Neural-network predictions for possibly hypothetical materials (not calculations):

[ML-DFT (r2SCAN)] GeMoNdO6 (space group Cmmm) (remark: 4f moments left out): d(log moment)/d(log volume) = 0.35
[ML-r2SCAN+U shifted to the HSE06 gap] BaUNiPdCl10 (space group P4/m): lowest photon energy with direct absorption coefficient α_dir ≥ 10 μm⁻¹ = 2.98 eV